Surrogate-model predictions (not calculations):

As3 In1 Sr2 Zn4 (P-4m2); ML-DFT-r2SCAN; plasma frequency 4.41 eV